CuTe2Br bilayer by ML-r²SCAN+rVV10 (remark: this method failed a lab check) → work of separation 0.31 J/m²
bilayer ZrTeSe4 by ML-r²SCAN+rVV10 (remark: this method failed a lab check) → work of separation 0.27 J/m²
PdTeSe bilayer by ML-r²SCAN+rVV10 (remark: this method failed a lab check) → work of separation 0.60 J/m²
HgAt2 bilayer by ML-r²SCAN+rVV10 (remark: this method failed a lab check) → work of separation 0.23 J/m²
GaPCl3 bilayer by ML-r²SCAN+rVV10 (remark: this method failed a lab check) → work of separation 0.17 J/m²
bilayer AlGeTe by ML-r²SCAN+rVV10 (remark: this method failed a lab check) → work of separation 0.24 J/m²
CrI3 bilayer by ML-r²SCAN+rVV10 (remark: this method failed a lab check) → work of separation 0.21 J/m²
CdCl2 bilayer by ML-r²SCAN+rVV10 (remark: this method failed a lab check) → work of separation 0.18 J/m²